Compound; Theory; Remark; Barrier height for electrons going from La0.5Bi0.5Al0.5Lu0.5O3 to LaInO3 [eV]
La0.5Bi0.5Al0.5Lu0.5O3/LaInO3 on a (001) Ba0.5Sr0.5HfO3 substrate; an ML model of a dielectric-dependent hybrid + spin-orbit coupling; this method failed a lab check; 0.58